* (170)-oriented CaCo₅Ge₃ surface (space group Cmcm): ML-RPBE adsorption energy of H by RPBE -0.7 eV
* Y3InC (space group Pm-3m), (111) surface: an ML model of the study of adsorption in HSE06+D4 (starting from r2SCAN's structures) adsorption energy of H2O by HSE06+D4 -1.3 eV
* (211)-oriented Nd₄SnSb₂ surface (space group I-42d): ML-r²SCAN adsorption energy of O by r2SCAN -3.5 eV
* (10-12)-oriented Ti₅Sn₃C surface (space group P6₃/mcm): ML-RPBE adsorption energy of OH by RPBE -2.0 eV
* (110)-oriented Ge₄Se₃Te surface (space group Pmn2₁): ML-RPBE adsorption energy of CH3 by RPBE 1.4 eV
* (110)-oriented BaFe₂P₂ surface (space group I4/mmm): ML-RPBE adsorption energy of H by RPBE -0.1 eV
* Eu2Zn2N (space group P-3m1), (10-11) surface: an ML model of the study of adsorption in HSE06 (starting from r2SCAN's structures) adsorption energy of H by HSE06 -0.6 eV
* (210)-oriented MgAlAsSe surface (space group I-4): an ML model of the study of adsorption in HSE06 (starting from r2SCAN's structures) adsorption energy of H by HSE06 0.5 eV